Surrogate-model predictions

Ia-3 In2O3(100) on Fm-3m CaO(100) by ML-estimated r2SCAN+rVV10 => ideal work of separation (W_sep) 1.11 J m⁻²
In(101)/PbI2(0001) interface by ML-estimated r2SCAN+rVV10 (remark: this method failed a lab check: work of separation) => ideal work of separation (W_sep) 0.25 J m⁻²
TaN(10-11) [P-6m2]/MgAl2O4(110) interface by ML-estimated r2SCAN+rVV10 (remark: this method failed a lab check: work of separation) => ideal work of separation (W_sep) 2.68 J m⁻²
CoB(110)/VRh3(100) interface by ML-estimated r2SCAN+rVV10 => ideal work of separation (W_sep) 5.41 J m⁻²
P63/mmc TaS2(0001) on R-3c GaF3(0001) by ML-estimated r2SCAN+rVV10 (remark: this method failed a lab check: work of separation) => ideal work of separation (W_sep) 0.16 J m⁻²
TiB(101)/Nb3B2(110) interface by ML-estimated r2SCAN+rVV10 => ideal work of separation (W_sep) 4.39 J m⁻²
Amm2 BaTiO3(100) on R-3m LiCoO2(10-14) by ML-estimated r2SCAN+rVV10 => ideal work of separation (W_sep) 2.61 J m⁻²
Im-3m Na(111) on P4/mmm Sr2Nb5O9(001) by ML-estimated r2SCAN+rVV10 => ideal work of separation (W_sep) 1.23 J m⁻²
Ta(110)/CdCl2(0001) interface by ML-estimated r2SCAN+rVV10 (remark: this method failed a lab check: work of separation) => ideal work of separation (W_sep) 1.53 J m⁻²
cubic ZrO2(111)/InSiTe3(0001) interface by ML-estimated r2SCAN+rVV10 => ideal work of separation (W_sep) 0.31 J m⁻²
BaAl2O4(0001)/NiTiO3(0001) interface by ML-estimated r2SCAN+rVV10 => ideal work of separation (W_sep) 3.5 J m⁻²
Pnma IrSi(010) on Pm-3m LaCd(111) by ML-estimated r2SCAN+rVV10 => ideal work of separation (W_sep) 3.23 J m⁻²
Al(100)/Cr5B3(001) interface by ML-estimated r2SCAN+rVV10 => ideal work of separation (W_sep) 5.08 J m⁻²
P6/mmm ZrB2(10-11) on Fm-3m NiO(100) by ML-estimated r2SCAN+rVV10 (remark: this method failed a lab check: work of separation) => ideal work of separation (W_sep) 1.9 J m⁻²
V5Si3(101)/LuMg(111) interface by ML-estimated r2SCAN+rVV10 => ideal work of separation (W_sep) 3.3 J m⁻²
Fm-3m La(100) on Fm-3m CaF2(110) by ML-estimated r2SCAN+rVV10 (remark: this method failed a lab check: work of separation) => ideal work of separation (W_sep) 0.92 J m⁻²
R-3c Ti2O3(0001) on Fm-3m Li3Sb(111) by ML-estimated r2SCAN+rVV10 (remark: this method failed a lab check: work of separation) => ideal work of separation (W_sep) 0.81 J m⁻²
BaO2(001)/NaErS2(10-14) interface by ML-estimated r2SCAN+rVV10 => ideal work of separation (W_sep) 1.15 J m⁻²
Im-3m Li(110) on P63/mmc AgAlO2(10-10) by ML-estimated r2SCAN+rVV10 (remark: this method failed a lab check: work of separation) => ideal work of separation (W_sep) 1.87 J m⁻²
AlAsO4(10-12)/BeS(100) interface by ML-estimated r2SCAN+rVV10 => ideal work of separation (W_sep) 2.01 J m⁻²
TiO2(112) [I4_1/amd]/Bi2TeO6(010) interface by ML-estimated r2SCAN+rVV10 => ideal work of separation (W_sep) 1.39 J m⁻²
YGe(001)/KNdTe2(0001) interface by ML-estimated r2SCAN+rVV10 (remark: this method failed a lab check: work of separation) => ideal work of separation (W_sep) 0.31 J m⁻²
Nb(110) on Si-ended Mo5Si3(110) (W5Si3 structure) by ML-estimated r2SCAN+rVV10 (remark: this method has passed no lab check, and failed one on pairs that react) => separation work 4.24 J m⁻²
Nb3B2(100)/Cr3Si(110) interface by ML-estimated r2SCAN+rVV10 => ideal work of separation (W_sep) 5.89 J m⁻²